These calculated values have been blurred a little, so none is exact.

For F as an interstitial at the interface of Ge on Si(001) (1.69×10¹⁴ per cm²), the transfer energy from bulk Si to bulk Ge at the approximate HSE06 level of theory is about 0.07 eV.
This section concerns interstitial oxygen at the interface of silicon grown on (001)-oriented Si0.75Ge0.25 (1.66×10¹⁴ per cm²) (remark: the alloy is an ordered stand-in; a nearly equal site gives another shift), whose partitioning energy (bulk Si minus bulk Si0.75Ge0.25) in approximate r²SCAN is about 0.03 eV.
In approximate r²SCAN, the solute energy within In0.5Ga0.5As referenced to that within InP associated with Sb substituting for As or P at the In0.5Ga0.5As/InP(001) interface (1.43×10¹⁴ per cm²) is -0.07 eV.
The approximate HSE06 result for the solute energy within Al0.25Ga0.75N referenced to that within GaN of As substituting for N at the Al0.25Ga0.75N/GaN(0001) heterointerface (2.85×10¹⁴ per cm²) is 0.38 eV.
Entry for Sn replacing Ge or Si at the interface between Ge and the Si(110) substrate (1.59×10¹⁴ per cm²): approximate HSE06 transfer energy from bulk Si to bulk Ge = about -0.04 eV.
The entry for Be substituting for Al or Ga at the Al0.25Ga0.75N/GaN(0001) interface (2.85×10¹⁴ per cm²) records the approximate HSE06 solute energy within Al0.25Ga0.75N referenced to that within GaN as about 0.04 eV.
Estimated solute energy within In0.5Ga0.5As referenced to that within InP for Sn substituting for Ga or In at the In0.5Ga0.5As/InP(001) interface (1.43×10¹⁴ per cm²) (approximate HSE06): -0.40 eV.
Using approximate HSE06, we find that the solute energy within In0.5Ga0.5P referenced to that within GaAs for In0.5Ga0.5P on GaAs(001) with F incorporated interstitially at the interface (1.56×10¹⁴ per cm²) is -0.04 eV.
Result for Zn substituting for Al or Ga at the AlAs/GaAs(001) interface (1.56×10¹⁴ per cm²), approximate r²SCAN level, solute energy within AlAs referenced to that within GaAs: 0.23 eV.
